# Predictions of a model fitted to DFT (not simulated directly)

| Crystal | Method | Density [g/cm³] |
|---|---|---|
| amorphous Sr58Si28Al10Ti4 oxide | an ML model of a learned potential | 3.83 |